Properties predicted by machine learning for known or invented materials (not calculations)

an ML model of a dielectric-dependent hybrid+SOC gives β-Ga2O3/β-AlIn0.25Ga0.75O3 on β-Al1.5In0.5O3(001) (remark: this method failed a lab check) a hole barrier from the first layer into the second of 0.14 eV. an ML model of a dielectric-dependent hybrid+SOC gives SrSnO3/SrZr0.25Ti0.75O3 on CaTiO3(001) (remark: this method failed a lab check) a hole barrier from the first layer into the second of -0.69 eV. an ML model of a dielectric-dependent hybrid+SOC gives β-(Al0.625Ga0.375)2O3/β-Ga2O3 on β-Al0.25In0.25Ga1.5O3(010) (remark: this method failed a lab check) a hole barrier from the first layer into the second of -0.07 eV. an ML model of a dielectric-dependent hybrid+SOC predicts that AgTaO3/Y0.5Bi0.5Al0.25Lu0.75O3 on SrTiO3(001) (remark: this method failed a lab check) has a hole barrier from the first layer into the second of -0.57 eV. an ML model of a dielectric-dependent hybrid+SOC gives BiGaO3/KTaO3 on SrZr0.25Ti0.75O3(001) (remark: this method failed a lab check) a hole barrier from the first layer into the second of 0.90 eV. an ML model of a dielectric-dependent hybrid+SOC gives β-Al0.75In0.5Ga0.75O3/β-Ga2O3 on β-Al0.25Ga1.75O3(−201) (remark: this method failed a lab check) a hole barrier from the first layer into the second of 0.32 eV. an ML model of a dielectric-dependent hybrid+SOC predicts that SrZr0.5Ti0.5O3/BaZrO3 on KTaO3(001) (remark: this method failed a lab check) has a hole barrier from the first layer into the second of 0.13 eV. an ML model of a dielectric-dependent hybrid+SOC gives BaSnO3/NaSbO3 on LaAl0.75Ga0.25O3(001) (remark: this method failed a lab check) a hole barrier from the first layer into the second of 0.52 eV. an ML model of a dielectric-dependent hybrid+SOC predicts that PbSnO3/KNbO3 on K0.5Ag0.5NbO3(001) (remark: this method failed a lab check) has a hole barrier from the first layer into the second of 0.43 eV. an ML model of a dielectric-dependent hybrid+SOC gives YGaO3/K0.5Ag0.5Nb0.5Sb0.5O3 on KNbO3(001) (remark: this method failed a lab check) a hole barrier from the first layer into the second of -0.18 eV. an ML model of a dielectric-dependent hybrid+SOC gives La0.5Bi0.5InO3/PbHf0.25Ti0.75O3 on BaZr0.25Ti0.75O3(001) (remark: this method failed a lab check) a hole barrier from the first layer into the second of -0.24 eV. an ML model of a dielectric-dependent hybrid+SOC gives NaSbO3/BiGaO3 on KSbO3(001) (remark: this method failed a lab check) a hole barrier from the first layer into the second of -1.53 eV.